ML estimates for known or invented materials (not simulated directly):

[ML-r²SCAN+rVV10] Sr₂PaSb₃ (C2/m): predicted Eg = 0.8 eV
[ML-r2SCAN] Fe₆GaSn (P4/mmm): predicted Eg = 0.0 eV